Surrogate-model predictions

[ML-estimated HSE06] β-Ga2O3 (C2/m), O interstitial beside Nb substituting for Ga: Fermi-level-dependent binding energy at the host's own trapped hole's level = -0.85 eV
[ML-estimated HSE06] bixbyite Sc2O3, lithium atom at an interstitial site beside strontium replacing a scandium atom: binding energy associated with Sr_Sc(-1) + Li_i(-1) → Sr_Sc–Li_i(-2) = -0.05 eV
[estimated HSE06] crystalline InGaZnO4, with Ga and Zn ordered in rows, Al atom occupying a Ga site paired with Sr at a Zn site: charge-conserving binding energy for Al_Ga(0) + Sr_Zn(0) → Al_Ga–Sr_Zn(0) = 0.03 eV
[ML-estimated HSE06] 4H-SiC, Ni_i-O_i pair: neutral-state association energy = 1.17 eV
[ML-HSE06] alpha-quartz SiO2 (P3221), Hf on Si's site next to interstitial Fe: binding energy (positive if they attract) (Fermi level at the conduction band's bottom) = 0.85 eV
[ML-HSE06] bixbyite In2O3 (Ia-3), Al on In's site next to interstitial Mn: association energy for Al_In(0) + Mn_i(+2) → Al_In–Mn_i(+2) = 0.55 eV
[surrogate HSE06] zinc-blende InP, germanium in place of one indium atom paired with a S_P substitution: reaction energy gain for Ge_In(+1) + S_P(+1) + 2 e⁻ → Ge_In–S_P(0) = -0.26 eV
[ML-predicted HSE06] wurtzite ZnO, K_i defect as a nearest neighbour of the C_Zn substitutional defect: binding energy in the neutral charge state = 0.77 eV